Estimated by a model fitted to DFT

Task: estimate the ML-predicted r²SCAN+rVV10 result for IrGe4(10-11) [P3121] on top of ZnSe(110) [F-43m] (remark: this method failed a lab check: work of separation).
Answer: W_sep 0.55 J/m²

Task: estimate the ML-predicted r²SCAN+rVV10 result for InGaSb2(001) [P-4m2] [zincblende (100)] on top of MnTe(10-10) [P63/mmc].
Answer: W_sep 0.54 J/m²

Task: estimate the ML-predicted r²SCAN+rVV10 result for P63/mmc MoTe2(0001) on P-4m2 InGaSb2(100) [zincblende (110)].
Answer: W_sep 0.26 J/m²

Q: What does ML-predicted r²SCAN+rVV10 give for P63/mmc Ru(10-10) on P63/mmc RhTe(10-11)?
A: The W_sep is 3.2 J/m².

Task: estimate the ML-predicted r²SCAN+rVV10 result for the K(110)/KMgF3(110) interface (remark: this method failed a lab check: a work of adhesion's change between two substrates).
Answer: W_sep 0.38 J/m²

Task: estimate the ML-predicted r²SCAN+rVV10 result for PrMg2(111) [Fd-3m] on top of GaN(111)A [F-43m] (remark: this method failed a lab check: work of separation).
Answer: W_sep 3.5 J/m²

Task: estimate the ML-predicted r²SCAN+rVV10 result for MoTe2(0001) [P63/mmc] on top of RuAs2(010) [Pnnm].
Answer: W_sep 0.45 J/m²

Task: estimate the ML-predicted r²SCAN+rVV10 result for the Pd(001)/BaWO4(101) interface (remark: this method failed a lab check: a work of adhesion's change between two substrates).
Answer: W_sep 0.72 J/m²